{"compound": "monoclinic Na₈Pd₄TeS₇", "space_group": "Pm", "method": "ML-r²SCAN", "remark": "without LO-TO splitting", "highest zone-center phonon frequency [cm⁻¹]": 337}
{"compound": "Fm-3m CaF2(111) on I-42m Cu2HgGeS4(001), fit 2", "method": "ML-r2SCAN+rVV10", "remark": "this method failed a lab check", "work of separation [J/m²]": 0.3}
{"compound": "tetragonal Zr₃Tl₆Sn₃O₅", "space_group": "I4/mcm", "method": "ML-r²SCAN", "formation energy [eV per atom]": -1.5}
{"compound": "BaCa2ZrO5", "space_group": "Immm", "method": "ML-r²SCAN", "shear modulus [GPa]": 67}
{"compound": "LaPuZn2Bi2O2", "space_group": "P4mm", "method": "ML-HSE", "estimated band gap [eV]": 0.3}
{"compound": "tetragonal BaSr₂F₆", "space_group": "I4/mmm", "system": "samarium-for-strontium substitution (SmSr)", "method": "ML-r2SCAN with HSE06 band edges", "remark": "further charges may be stable; 4f levels left out", "transition level above valence band (0/-1) [eV]": 8.6}
{"compound": "orthorhombic AgFeOSe", "space_group": "Pnma", "method": "ML-r2SCAN, with HSE06's ε∞", "static dielectric constant": 17}
{"compound": "monoclinic GdNbS₄", "space_group": "C2/c", "system": "Gd_Nb + Nb_Gd antisite pair, charge: 0", "method": "ML-r²SCAN", "energy to exchange two nearby atoms [eV]": 2.2}
{"compound": "gallium antimonide (001)/V₃Pt interface", "method": "ML-r²SCAN", "interface energy [J/m²]": 1.0}
{"compound": "a-Sc₀.₉Nb₀.₁O₁.₅/gallium nitride stack", "method": "ML-r2SCAN with hybrid band edges", "remark": "a learned potential made the glass; this method failed a lab check", "electron barrier [eV]": 1.5}
{"compound": "Si–Mg–Ti–O glass (22.4 at.% Si, 10.3 at.% Mg, 4 at.% Ti and 63.2 at.% O)", "method": "ML-r2SCAN+rVV10", "remark": "a learned potential made the glass", "density [g/cm³]": 2.7}
{"compound": "hexagonal Ti₂OTe(112̄8)", "space_group": "P6₃/mmc", "method": "ML-r²SCAN", "work function [eV]": 3.6}
{"compound": "orthorhombic RaGe₆O₈", "space_group": "Imm2", "method": "ML-r²SCAN", "mean lattice thermal conductivity with one isotope of each element at 300 K by the Boltzmann equation in r2SCAN [W/(m K)]": 4}
{"compound": "interface between lead(001) and Sr-terminated strontium hafnate (010)", "method": "ML-r2SCAN+rVV10 with HSE06 band edges", "electron barrier [eV]": 2.8}
{"compound": "hexagonal cadmium selenide (101̄0)/tetragonal TiAlN₂(001) [rock salt (100)] junction", "method": "ML-r2SCAN+rVV10", "remark": "this method failed a lab check", "work of separation [J/m²]": 1.2}
{"compound": "Y–P–Zr–O glass (14.9 at.% Y, 11.5 at.% P, 7.5 at.% Zr and 66.1 at.% O)", "method": "ML-r2SCAN with HSE06's shift", "remark": "a learned potential made the glass; this method failed a lab check", "estimated Tauc gap [eV]": 5.7}